gallium silver iridium selenide (Ga2AgIrSe2) in #2 / ML-G0W0 with spin-orbit coupling / predicted band gap 0.8 eV